Rough figures, taken from calculations and perturbed at random

B1 magnesium monoxide, F-F pair (FO–FO) | approximate HSE06 | trap depth Ec − Et (2+/0): 0.32 eV
beta-gallium sesquioxide, Si-C pair (SiGa–CO) | approximate HSE06 | trap depth Ec − Et (1+/0): 1.43 eV
cubic aluminium arsenide, vacancy-Be pair (VAl–BeAl) | approximate HSE06 (remark: Be_Al–v_Al can rearrange into a lower defect) | trap depth Ec − Et (3−/4−): 0.25 eV
gallium(III) antimonide-I, Ga-Ga pair (GaSb–GaSb) | approximate HSE06 (remark: at or just beyond a band edge in HSE06) | trap depth Ec − Et (3−/4−): -0.43 eV
monoclinic ZrO2 (P21/c), La on Zr's site next to Si on Zr's site | approximate HSE06 | trap depth Ec − Et (0/1−): 3.86 eV
wurtzite beryllium monoxide (P6_3mc, #186), vacancy-vacancy pair (VBe–VBe) | approximate HSE06 (remark: v_Be–v_Be(+1) can rearrange into a lower defect; the host may rearrange around v_Be–v_Be(+1); v_Be–v_Be can rearrange into a lower defect) | trap depth Ec − Et (1+/0): 8.5 eV